Machine-learning estimates, not calculations

polar orthorhombic HfO2 [Pca21], Sr on the Hf sublattice paired with the Se_O substitutional defect at nearest-neighbour distance by ML-predicted HSE06 (remark: shallow levels aren't counted) -> ε(0/-2) − E_V 2.3 eV